{"formula": "ScSi₂MoRhO₁₃", "sg": "P1̄", "xc": "ML-r2SCAN shifted to the HSE06 gap", "refractive index at 589 nm": 2.08}
{"formula": "Sr₃Ti₂W₂O₁₃", "sg": "P3̄m1", "xc": "ML-r2SCAN+rVV10 shifted to the HSE06 gap", "refractive index at 589 nm": 2.30}
{"formula": "CrPu₂Cl₆", "sg": "P4mm", "xc": "ML-r2SCAN+rVV10 shifted to the HSE06 gap", "refractive index at 589 nm": 2.07}
{"formula": "RbH₂NbO₃Se", "sg": "Cm", "xc": "ML-r2SCAN shifted to the HSE06 gap", "refractive index at 589 nm": 2.05}
{"formula": "CaY₂PtO₆", "sg": "P2₁/c", "xc": "ML-r2SCAN shifted to the HSE06 gap", "refractive index at 589 nm": 2.15}
{"formula": "W3Se2S4", "sg": "P-3m1", "xc": "ML-r2SCAN shifted to the HSE06 gap", "refractive index at 589 nm": 4.07}
{"formula": "CaMg₁₄ZnO₁₆", "sg": "Pmmm", "xc": "ML-r2SCAN shifted to the HSE06 gap", "refractive index at 589 nm": 1.74}
{"formula": "BaY₂Ti₃O₁₀", "sg": "Cmcm", "xc": "ML-r2SCAN shifted to the HSE06 gap", "refractive index at 589 nm": 2.16}
{"formula": "MgMn₂Sb₄O₁₂", "sg": "C2", "xc": "ML-r2SCAN+U shifted to the HSE06 gap", "refractive index at 589 nm": 2.05}
{"formula": "K₂LaNbO₆", "sg": "R3̄", "xc": "ML-r2SCAN shifted to the HSE06 gap", "refractive index at 589 nm": 2.04}
{"formula": "Cd₆HgTe₄Se₃", "sg": "P1̄", "xc": "an ML model of an independent-particle absorption spectrum (r2SCAN, shifted to HSE06's gap)", "refractive index at 589 nm": 3.02}
{"formula": "magnesium hydroxychloride", "sg": "P6₃mc", "xc": "ML-r2SCAN+rVV10 shifted to the HSE06 gap", "refractive index at 589 nm": 1.67}
{"formula": "PbSc₂(P₂O₇)₂", "sg": "P1", "xc": "ML-r2SCAN+U shifted to the HSE06 gap", "refractive index at 589 nm": 1.72}
{"formula": "InPS₃", "sg": "C2/m", "xc": "ML-r2SCAN+rVV10 shifted to the HSE06 gap", "refractive index at 589 nm": 2.95}
{"formula": "FrMgAsBr₆", "sg": "P312", "xc": "ML-r2SCAN+rVV10 shifted to the HSE06 gap", "refractive index at 589 nm": 2.11}
{"formula": "strontium aluminum fluoride", "sg": "P2₁2₁2₁", "xc": "ML-r2SCAN shifted to the HSE06 gap", "refractive index at 589 nm": 1.44}
{"formula": "Ti₃SeBr₄Cl₃", "sg": "P3", "xc": "ML-r2SCAN+U+rVV10 shifted to the HSE06 gap", "refractive index at 589 nm": 2.34}
{"formula": "RaPd(SeO₃)₂", "sg": "C2/c", "xc": "ML-r2SCAN shifted to the HSE06 gap", "refractive index at 589 nm": 1.92}
{"formula": "NaHgH₃", "sg": "Cmc2₁", "xc": "ML-r2SCAN+rVV10 shifted to the HSE06 gap", "refractive index at 589 nm": 2.21}
{"formula": "ScInO₃", "sg": "P6₃/mmc", "xc": "ML-r2SCAN shifted to the HSE06 gap", "refractive index at 589 nm": 2.03}
{"formula": "HgGa₂SeS₃", "sg": "P1", "xc": "ML-r2SCAN shifted to the HSE06 gap", "refractive index at 589 nm": 2.72}
{"formula": "NaAgNpS₃", "sg": "P2₁2₁2₁", "xc": "ML-r2SCAN+rVV10 shifted to the HSE06 gap", "refractive index at 589 nm": 2.96}
{"formula": "RbLiZnPo₂", "sg": "I4̄m2", "xc": "ML-r2SCAN shifted to the HSE06 gap + SOC", "refractive index at 589 nm": 3.05}
{"formula": "BaFeBi2BO7", "sg": "Pbam", "xc": "ML-r2SCAN shifted to the HSE06 gap + SOC", "refractive index at 589 nm": 2.29}